Surrogate-model predictions for real and hypothetical materials

formula, symmetry, system, functional, remark, result
"amorphous SiO2/HfO2 with an oxide layer of Al, at 10.9×10¹⁴ cations/cm²", -, -, ML-DFT (r2SCAN), a learned potential made the glass; this method failed a lab check; the HfO2 is largely crystalline, threshold voltage shift 0.200 V
Ac4Sr2SO7, Fd-3m, missing O atom, ML-DD-RSH-CAM, further charges may be stable, transition level ε(+/0) measured from the VBM 4.38 eV
Ti2Hg2CaHf3O12, P-1, -, ML-r²SCAN+U, -, predicted band gap 2.42 eV
AlSn3CuO5(20-21) slab, P3m1, -, ML-DFT (r2SCAN), -, surface energy γ 0.49 J/m^2
Al2CaTe4, I-4, O atom occupying a Te lattice site, ML-hybrid DFT (HSE06), further charges may be stable, transition level ε(0/−) measured from the VBM 2.46 eV
interface of Al0.5In0.5As with GaSb on a (001) GaAs substrate, -, -, ML-HSE06+SOC, this method failed a lab check, ΔEv (In0.5Al0.5As relative to GaSb) -1.26 eV
Cr2Ta2Al3, C2/c, (24-1) surface, ML-DFT (r2SCAN), -, work function φ 4.39 eV
Sn2Ge3SiO12, Cmm2, -, ML-DFT (r2SCAN), -, hole eff. mass 1.63 m₀
interface of Al0.6875Ga0.3125As0.875P0.125 with AlP on a (001) GaP substrate, -, -, ML-HSE06+SOC, this method failed a lab check, ΔEv (Al0.6875Ga0.3125As0.875P0.125 relative to AlP) 0.86 eV
Ag2GaNa4S7, P1, "neutral missing Ag atom, under silver-rich conditions", ML-DFT (r2SCAN), -, formation energy 0.92 eV
Zn2V2O7, C2/c, H on O's site, ML-hybrid DFT (HSE06), further charges may be stable, transition level ε(+/0) measured from the VBM 2.32 eV
Cu(001)/BaWO4(001) (scheelite type) stack, -, -, ML-r²SCAN+rVV10, this method failed a lab check, interfacial work of separation 0.63 J/m^2